Properties predicted by machine learning for possibly hypothetical materials (not calculations):

[ML-r²SCAN+rVV10 with HSE06 band edges] tetragonal HgAg2GeSe4 (I-42m, #121), Hg_Ag center (remark: further charges may be stable): donor level (0/+) below E_c = 0.0 eV